Properties predicted by machine learning for possibly hypothetical materials.

When AgNi₂VSe₄ (No. 111) is calculated with ML-r2SCAN, the shear modulus is 12 GPa.